Source of all values: a machine-learned model estimating the named method's output, not calculations or measurements. Some random noise has been added.

In surrogate HSE06, the total cluster binding energy associated with the Ge2SeV complex in silicon (remark: all defects neutral) is about 4.0 eV.
The surrogate r2SCAN+rVV10 relaxed separation work (lower of the values for leaving the impurity on the film or on the substrate) for the Pt(111)/Ni2B(101) (CuAl2 structure) interface with a sheet density of 5.2e14 C atoms per cm² (remark: this method has passed no lab check, and failed one on pairs that react) is 3.5 J/m².
[surrogate r2SCAN] The minimum segregation energy (interface minus semiconductor interior, at the most favourable site) for one Hf atom in an interstitial position placed at the Mg (hcp)-on-SiGe(001) interface (remark: an idealized interface) is -2.61 eV.
Question: For S at an interstitial site with the B interstitial as its nearest neighbour in zinc-blende InP (remark: all defects neutral), what is the pair binding energy in surrogate HSE06? Answer: 1.4 eV.
Surrogate r2SCAN predicts the segregation energy for one vanadium atom in an interstitial position in the interfacial region of CuAl (relaxed from COD 9017528)/Si(001) (remark: an idealized interface) to be -2.2 eV.
According to surrogate r2SCAN, the segregation energy for interstitial Mn located at the Si(001)/amorphous B0.9Hf0.1O1.55 boundary (remark: an idealized interface; a learned potential made the glass) equals -0.16 eV.
